Machine-learning estimates for real and hypothetical materials (not calculations).

Compound & Space group & Case & Theory & Remark & Result \\
\hline
Zr$_{9}$MnAlVC$_{2}$ & R$\bar{3}$m, rhombohedral & - & ML-DFT (r2SCAN) & - & incompressibility 112 GPa \\
GeSb2O5 & Cmc21 & - & ML-DFT (r2SCAN) & - & estimated VBM–CBM gap 3.03 eV \\
Y & Im$\bar{3}$m, cubic & dilute Hf solute & ML-DFT (r2SCAN) & - & enthalpy of solution from the pure element 0.72 eV \\
BaGeO$_{3}$ & P2$_{1}$2$_{1}$2$_{1}$, orthorhombic & Sb$_{Ge}$ & ML-DD-RSH-CAM & further charges may be stable & acceptor level (0/-) above E$_{v}$ 5.57 eV \\
Mg$_{3}$Ge$_{3}$Se$_{2}$O$_{13}$ & I$\bar{4}$, tetragonal & - & ML-r2SCAN+rVV10 & - & effective mass (holes) 8.5 m_0 \\
BaSrBi$_{4}$O$_{8}$ & I4$_{1}$/a, tetragonal & - & ML-DFT (r2SCAN) & - & heat of formation -1.79 eV/atom \\
SrCu$_{3}$Au & I4mm, tetragonal & (112) surface & ML-DFT-PBEsol & - & γ$_{surf}$ 1.01 J m⁻² \\
Mg2ZrTaN4 & P2/m & (210) surface & ML-DFT (r2SCAN) & - & γ$_{surf}$ 1.32 J m⁻² \\